Machine-learning estimates, not calculations

Within ML-estimated HSE06, a complex of a Ge-for-B substitution and a Sr-for-B substitution (GeB–SrB) in h-boron nitride (remark: shallow levels aren't counted) is found to have an E(-/0) - E_VBM of 4.06 eV.

A complex of a Ca-for-Si substitution and a Zn-for-Si substitution (CaSi–ZnSi) in alpha-quartz silica was studied in ML-HSE06 (remark: shallow levels aren't counted), where its E(3-/2-) - E_VBM equals 4.42 eV.